Estimated by a model fitted to DFT

formula	functional	remark	work of separation [J/m2]
TaN(10-10) [P-62m] on top of trigonal Mg₄Ta₂O₉(0001)	estimated r²SCAN+rVV10	this method failed a lab check: work of separation	2.2
Pnma Ru2Si(010) on Imm2 Cu2SnTe3(010)	estimated r²SCAN+rVV10	-	1.9
cubic Co(110) on top of cubic ZrO₂(111)	estimated r²SCAN+rVV10	this method failed a lab check: work of separation	1.4
cubic ScRh₃(100) on top of trigonal CaCd₂As₂(0001)	estimated r²SCAN+rVV10	this method failed a lab check: work of separation	2.5
tetragonal Ti₅Si₄(001) on top of tetragonal FeF₂(001)	estimated r²SCAN+rVV10	this method failed a lab check: work of separation	2.5
hexagonal NbN(10-10) on top of cubic KMnF₃(100)	estimated r²SCAN+rVV10	this method failed a lab check: work of separation	1.5
cubic Sr₃BiN(110) on top of orthorhombic ThS₂(100)	estimated r²SCAN+rVV10	-	1
tetragonal CuInS₂(101) on top of trigonal MgCl₂(0001)	estimated r²SCAN+rVV10	-	0.2
cubic CeO₂(110) on top of tetragonal Cu₂ZnGeS₄(110)	estimated r²SCAN+rVV10	-	0.8